Machine-learning estimates for real and hypothetical materials (not calculations).

Task: estimate the ML-r2SCAN result for In2BiPd7W5S8 (Cmc21).
Answer: ħω_p 1.51 eV

Task: estimate the ML-r2SCAN result for AsAlCl4 (#112).
Answer: r2SCAN high-frequency relative permittivity 2.86

Task: estimate the ML-r2SCAN result for La2GaAlO6 (#14).
Answer: compression modulus 192 GPa

Task: estimate the ML-r2SCAN result for the interface between crystalline Ta3NbC4 and a-Al2O3, with 4.5 O/nm² at the interface (remark: a learned potential made the glass).
Answer: ideal work of separation with unrelaxed surfaces 2.48 J m-2

Q: What does ML-r2SCAN with HSE06 band edges give for the Dy/c-BN(001) contact (remark: this method failed a lab check; 4f levels left out)?
A: The n-type SBH is 3.46 eV.

Task: estimate the ML-PBEsol result for the YSc2Zr2N5 (10-14) surface (#160).
Answer: electron work function 2.05 eV

Task: estimate the ML-HSE06+SOC result for the AlAs1−xSbx (x = 0.5)/InAs1−xPx (x = 0.4375) heterojunction on a (001) Al0.625Ga0.375As substrate (remark: this method failed a lab check).
Answer: ΔEc (second layer relative to the first layer) -0.49 eV

Task: estimate the ML-r2SCAN, quasi-harmonic to first order result for MgPdO3 (#63).
Answer: mean linear thermal expansion coefficient at 300 K from r2SCAN 9.7 10⁻⁶/K

Q: What does ML-r2SCAN+rVV10 give for Tb3AlGe (Pm-3m)?
A: The compression modulus is 65 GPa.

Task: estimate the ML-r2SCAN result for Ce4PuS10 (#87) (remark: without LO-TO splitting).
Answer: ω_max(Γ) 309 cm^-1

Task: estimate the ML-r2SCAN result for Cs4Mg2Zn6PdF27 (Pmmm).
Answer: formation enthalpy -2.66 eV/atom

Q: What does ML-r2SCAN give for the Mg2Sc2Se5 (100) surface (#2)?
A: The ionization energy is 5.93 eV.

Q: What does ML-r2SCAN give for NbPt2Ag (#59)?
A: The ħω_p is 4.24 eV.

Q: What does ML-r2SCAN+rVV10 give for amorphous zirconium aluminum scandium oxide (Zr0.47Al0.4Sc0.13O1.735) (remark: a learned potential made the glass)?
A: The Young's modulus E is 144 GPa.

Task: estimate the ML-r2SCAN result for Cu2GeO4 (#227).
Answer: mean linear CTE at 300 K 7.5 10⁻⁶/K

Task: estimate the ML-r2SCAN+rVV10 result for the Y8Ti9Ge8O46 (100) surface (#55).
Answer: surface energy σ 1.47 J m-2

Task: estimate the ML-r2SCAN+rVV10 result for RhAsS (#173) (temperature: 300).
Answer: isotope-pure κph at T = 300 K, averaged over directions (BTE, r2SCAN) 33 W m-1 K-1

Q: What does ML-r2SCAN with HSE06's shift give for amorphous Ge47Sb7Te36S10 (remark: a learned potential made the glass; this method failed a lab check)?
A: The estimated Tauc gap is 0.39 eV.

Task: estimate the ML-r2SCAN+rVV10 with HSE06 band edges result for β-W(100) on Zr2N2S(0001) (remark: this method failed a lab check).
Answer: n-type SBH -0.09 eV

Task: estimate the ML-r2SCAN+rVV10 with HSE06 band edges result for ML Bi2Te3/ZrSiS (remark: this method failed a lab check).
Answer: n-type SBH -0.26 eV

Task: estimate the ML-r2SCAN+rVV10 with HSE06 band edges result for Ba(110) on TiO2(001) (anatase structure).
Answer: n-type SBH -0.07 eV

Task: estimate the ML-r2SCAN+rVV10 result for the Ti3Au (221) surface (#223).
Answer: electron work function 3.73 eV

Q: What does ML-r2SCAN give for Sc2GeTe4 (#12)?
A: The estimated bandgap energy is 0.58 eV.

Task: estimate the ML-r2SCAN with HSE06 band edges result for Ni4B3 on AlGaN2(000-1) (remark: this method failed a lab check).
Answer: n-type SBH 1.45 eV